Output of a DFT surrogate:

Calculations on glassy yttrium strontium silicon oxide (Y0.52Sr0.39Si0.09O1.35) with an ML model of a learned potential yield a density of 4.5 g cm⁻³.

With ML-r2SCAN meta-GGA, we obtain for glassy Ti-doped SiO2 (20 cation % Ti) (remark: a learned potential made the glass) a predicted band gap (tail states included) of 3.8 eV.

With ML-r²SCAN+rVV10, we obtain for glassy silicon gallium oxide (Si0.51Ga0.49O1.755) (remark: a learned potential made the glass) a modulus of elasticity of 69 GPa.

Calculations on the (10-14) surface of Al2Cl8KRb (R-3) with ML-r²SCAN+rVV10 yield a surface energy σ of 0.2 J m-2.

Calculations on a H_i center in cooperite (PtS) (in the growth limit that most favours this defect) with ML-r²SCAN with HSE06 band edges (remark: further charges may be stable) yield a formation energy with the Fermi level at midgap of 0.9 eV.

Calculations on Ni3Sb2Sr (C2/m) with ML-r2SCAN meta-GGA yield an incompressibility of 84 GPa.

With ML-r²SCAN with HSE06 band edges, we obtain for the NbAu2–6H-SiC(0001) interface (remark: this method failed a lab check) an n-type Schottky barrier height of 1.2 eV.

Calculations on Cr7Ge8MoP8 (P-62m) with ML-r2SCAN meta-GGA yield an incompressibility of 129 GPa.

With ML-r²SCAN+rVV10, we obtain for PrSe3Yb (Cmcm) a Drude plasma energy ħΩ_p of 0.5 eV.

Calculations on Au3Ge4In8P19Ru2Zn3 (P3) with ML-r²SCAN+rVV10 yield a predicted band gap of 0.1 eV.

Calculations on Ba3Cr2MoO9 (P63/mmc) with ML-r²SCAN, quasi-harmonic to first order yield a mean linear thermal expansion coefficient at room temperature from r2SCAN of 10 ppm/K.

Calculations on the LaRu2–3C-SiC(110) interface with ML-r²SCAN with HSE06 band edges (remark: this method failed a lab check) yield an n-type Schottky barrier height of 0.6 eV.

Calculations on a tetragonal CaHI(001)/cubic CrN(100) stack with ML-r²SCAN+rVV10 with HSE06 band edges yield a valence band lineup (CaHI measured from CrN) of -2.2 eV.

Calculations on the AgMg(110)/TiO2-terminated BaTiO3(001) interface with ML-r²SCAN+rVV10 (remark: this method failed a lab check) yield an interface separation energy of 1.5 J m-2.

Calculations on the Al0.625Ga0.375As0.3125P0.6875/AlP interface, strained to GaAs (110) with ML-HSE06+SOC (remark: this method failed a lab check) yield a conduction band lineup (AlP measured from Al0.625Ga0.375As0.3125P0.6875) of -0.3 eV.

With ML-HSE06 hybrid DFT, we obtain for N4WZn3 (P-43m) a predicted band gap of 3.4 eV.

With ML-r²SCAN+U, we obtain for CoO8SrW2 (P1) (remark: without LO-TO splitting) a highest phonon wavenumber at q = 0 (without LO–TO splitting) of 943 cm-1.

With ML-r2SCAN meta-GGA, we obtain for the (01-18) surface of RbKH2 (R-3m) an IP of 3.6 eV.

Calculations on an orthorhombic Mg2SiO4(101)/tetragonal Bi2O2Se(101) stack with ML-r²SCAN+rVV10 with HSE06 band edges yield a valence band lineup (Mg2SiO4 measured from Bi2O2Se) of -1.9 eV.

Calculations on glassy Ti-Zr-O (cation ratio Ti:Zr = 53:47) with ML-r2SCAN meta-GGA (remark: a learned potential made the glass) yield a static relative permittivity εr of 27.

Calculations on glassy Te-Ge-Sb (15 at.% Ge and 6 at.% Sb, balance Te) with an ML model of a learned potential yield a density of 5.6 g cm⁻³.

With ML-HSE06 hybrid DFT, we obtain for La3O6Y (R-3) a high-frequency dielectric constant of 3.7.

With ML-r2SCAN meta-GGA, we obtain for the Bi impurity in Cu at T = 400 K a Gibbs energy of GB segregation of -1.0 eV.

With ML-r2SCAN meta-GGA, we obtain for Au5Ca3Sn5Zr2 (P-1) (remark: without LO-TO splitting) a highest phonon wavenumber at q = 0 (without LO–TO splitting) of 200 cm-1.

Calculations on TeWCl4O4 (P-1) with ML-r²SCAN+D4 yield a modulus of rigidity of 11 GPa.

With ML-r²SCAN+rVV10 with HSE06 band edges, we obtain for orthorhombic Ni2Si(100) deposited on orthorhombic YF3(010) (remark: this method failed a lab check) an n-type Schottky barrier height of 3.4 eV.

Calculations on a neutral V_Te center in Te3Tl2Zr (P21/m) (Te-rich limit) with ML-r²SCAN+rVV10 yield a defect formation enthalpy ΔHf of 2.4 eV.

Calculations on the (31-1) surface of N11Sr4V4 (C2/m) with ML-r2SCAN meta-GGA yield a surface energy σ of 0.8 J m-2.

With ML-r2SCAN meta-GGA, we obtain for W3Ni on amorphous Al2O3 with 4.5 O/nm² between them (remark: a learned potential made the glass) an unrelaxed interfacial separation energy per unit area of 2.1 J m-2.

With ML-r2SCAN meta-GGA, we obtain for glassy B-W-Ta (33 at.% W and 9 at.% Ta, balance B) (remark: a learned potential made the glass) a density of 13.0 g cm⁻³.

With ML-HSE06+SOC, we obtain for the GaSb/In0.125Al0.875As0.25Sb0.75 interface, strained to InAs (001) (remark: this method failed a lab check) a valence band lineup (GaSb measured from In0.125Al0.875As0.25Sb0.75) of 0.5 eV.

Calculations on glassy Si-Se-Te (39 at.% Se and 5 at.% Te, balance Si) with ML-r²SCAN with HSE06's shift (remark: a learned potential made the glass; this method failed a lab check) yield a predicted optical band gap Eg from the Tauc plot of 1.7 eV.